Output of a DFT surrogate:

At the ML-DD-r2SCANH with spin-orbit coupling level, Ti2PdO6 [P42/mnm] shows an excess of the least direct gap over the band gap by DD-r2SCANH of 0.006 eV. According to ML-DD-r2SCANH with spin-orbit coupling, PbCo(CO3)2 [R-3] has an excess of the least direct gap over the band gap by DD-r2SCANH of 0.116 eV. According to ML-DD-r2SCANH with spin-orbit coupling, MgGa2Se4 [I-4] has an excess of the least direct gap over the band gap by DD-r2SCANH of 0.000 eV. At the ML-DD-r2SCANH with spin-orbit coupling level, Ta5V7O30 [Pm] shows an excess of the least direct gap over the band gap by DD-r2SCANH of 0.021 eV. At the ML-DD-r2SCANH with spin-orbit coupling level, trigonal Ra3Te2S [P3m1] shows an excess of the least direct gap over the band gap by DD-r2SCANH of 0.156 eV. At the ML-DD-r2SCANH with spin-orbit coupling level, hexagonal BaZrMo3O9 [P-6c2] shows an excess of the least direct gap over the band gap by DD-r2SCANH of 0.042 eV. According to ML-DD-r2SCANH with spin-orbit coupling, monoclinic Cd2In2Se5 [P21] has an excess of the least direct gap over the band gap by DD-r2SCANH of 0.000 eV. According to ML-DD-r2SCANH with spin-orbit coupling, monoclinic Rb4AgLi3O4 [Cm] has an excess of the least direct gap over the band gap by DD-r2SCANH of 0.089 eV.